Neural-network predictions for possibly hypothetical materials (not simulated directly)

Calculations on orthorhombic Zn5NiGePt10 [No. 57] with ML-DFT-r2SCAN yield a formation energy per atom of -0.45 eV atom⁻¹.
Calculations on nitrogen incorporated on the oxygen sublattice in monoclinic BiTeO4 [No. 5] (in the growth that favours it most) with ML-r2SCAN with HSE06 band edges (remark: further charges may be stable) yield a midgap formation energy of 3.76 eV.
With ML-DFT-r2SCAN, we obtain for the orthorhombic Na2O(210) surface [No. 62] a surface energy γ of 0.51 J/m².
With ML-r2SCAN+rVV10, we obtain for Ba2CoTeO6 [P-1] a predicted energy band gap of 1.22 eV.
With ML-r2SCAN with hybrid band edges, we obtain for amorphous Si0.8Al0.2O0.76N0.76 on GaN (remark: a learned potential made the glass; this method failed a lab check) a conduction-band offset ΔEc (insulator relative to the semiconductor) of 2.90 eV.
Calculations on the β-Al0.5In0.5GaO3–β-Al1.5Ga0.5O3 heterointerface on a (−201) β-Al0.5Ga1.5O3 substrate with an ML model of a dielectric-dependent hybrid with spin–orbit coupling (remark: this method failed a lab check) yield a conduction band offset ΔEc (positive if lower in the first layer) of 1.20 eV.
Calculations on Ni(001) on top of Mg2SiO4(100) with ML-r2SCAN+rVV10 (remark: this method failed a lab check) yield a work of separation of 1.25 J/m².
With ML-r2SCAN+rVV10, we obtain for cubic Gd3SiI3 [No. 214] a predicted energy band gap of 0.00 eV.
With ML-r2SCAN+rVV10 with HSE06 band edges, we obtain for 1L BiOCl/Ti2CCl2 (remark: this method failed a lab check) an electron Schottky barrier of 0.04 eV.
Calculations on monoclinic WRh6PdTcZr5 [No. 8] with ML-DFT-r2SCAN yield a plasma energy ħω_p of 3.08 eV.
With ML-DFT-r2SCAN, we obtain for orthorhombic AuCs3Si4 [No. 59] an average electron effective mass of 0.57 m₀.
Calculations on rhombohedral Mg10Si3O16 [No. 166] with ML-r2SCAN+U yield a compression modulus of 150 GPa.
Calculations on the In0.75Ga0.25As–In0.8125Al0.1875As0.3125Sb0.6875 heterointerface on a (001) InAs substrate with ML-HSE06 with spin–orbit coupling (remark: this method failed a lab check) yield a conduction band offset ΔEc (positive if lower in the first layer) of 0.62 eV.
With ML-r2SCAN+rVV10, we obtain for the monoclinic Au2CdSiSe2S2(10-1) surface [No. 5] a VBM depth below vacuum of 5.94 eV.
Calculations on cubic V6Mg4ON12 [No. 217] with ML-DFT-r2SCAN (remark: without LO-TO splitting) yield a highest phonon wavenumber at q = 0 (without LO–TO splitting) of 952 cm⁻¹.
With an ML model of the study of adsorption in HSE06 (starting from r2SCAN's structures), we obtain for the orthorhombic AlAcN2(010) surface [No. 26] a HSE06 adsorption energy of H of -0.57 eV.
Calculations on the (110) surface of SmCu4Sb [F-43m] with ML-RPBE yield a DFT-RPBE adsorption energy E_ads of N of 0.09 eV.
With ML-DFT-r2SCAN, we obtain for monoclinic Cd2SrRb2O4 [No. 12] an average electron effective mass of 0.41 m₀.
Calculations on tetragonal InGaHgGePt10 [No. 123] with ML-PBEsol with spin–orbit coupling yield a room-temperature resistivity of 32.5 μΩ·cm.
With ML-DFT-r2SCAN, we obtain for monoclinic Cu3Se4 [No. 12] a plasma energy ħω_p of 3.78 eV.
Calculations on Re(0001) on WSi-ended W5Si3(110) (W5Si3 structure) with ML-r2SCAN+rVV10 (remark: this method failed a lab check) yield a work of separation of 5.20 J/m².
With ML-r2SCAN+U, we obtain for the cubic Rh2CoO4(211) surface [No. 227] (from the bulk band edges) a VBM depth below vacuum of 5.34 eV.
With an ML model of a learned potential, we obtain for amorphous 60.1SiO2–27.3Y2O3–12.6Al2O3 (mol%) a ρ of 3.60 g/cc.
Calculations on the arsenic interstitial in Zn2SiO4 phase IV with an ML model of the study of a defect (r2SCAN, against HSE06's band edges) (remark: further charges may be stable) yield a mid-gap defect formation energy in the most favourable chemical-potential limit of 3.46 eV.
Calculations on K(110) on top of TeO2(100) with ML-r2SCAN+rVV10 (remark: this method failed a lab check) yield a work of separation of 1.39 J/m².
Calculations on orthorhombic SnSc3B [No. 47] with ML-DFT-r2SCAN yield a room-temperature resistivity of 65 μΩ·cm.
Calculations on 1L PtTe2/1T-TaS2 with ML-r2SCAN+rVV10 with HSE06 band edges (remark: this method failed a lab check) yield an electron Schottky barrier of 0.84 eV.
Calculations on bismuth incorporated on the silicon sublattice in rhombohedral Al6Si5 [No. 167] (in the growth that favours it most) with ML-r2SCAN with HSE06 band edges (remark: further charges may be stable) yield a midgap formation energy of 1.29 eV.
Calculations on orthorhombic Pd2HoSi [No. 63] with ML-DFT-r2SCAN yield a plasma energy ħω_p of 3.86 eV.
With ML-DFT-r2SCAN, we obtain for monoclinic MoLaSbO6 [No. 11] a predicted energy band gap of 3.11 eV.
Calculations on the monoclinic Co3Y2Si5(010) surface [No. 15] with ML-DFT-r2SCAN yield a work function φ of 3.94 eV.
Calculations on the interface between YPt3 and InAlAs2(001) with ML-r2SCAN with HSE06 band edges (remark: this method failed a lab check) yield an electron Schottky barrier of 0.52 eV.